Machine-learning estimates for materials that may not exist (not simulated directly):

## CdCaRb2Cl6 [Fm-3m, no. 225]
ML-r2SCAN+rVV10 results
E_f: -2.2 eV atom⁻¹

## DyPr3O6 [R-3, no. 148]
ML-r2SCAN, averaged at 300 K, over all directions results
direction-averaged hole mass: 5 m_0